Output of a DFT surrogate for materials that may not exist (not simulated directly)

Magnesium on the silver site (Mg_Ag) in AgInMg2Te4 (I-42m) was studied in ML-r2SCAN+rVV10 with HSE06 band edges (remark: further charges may be stable), where its charge-state transition level (+/0) referenced to the VBM equals 2.02 eV.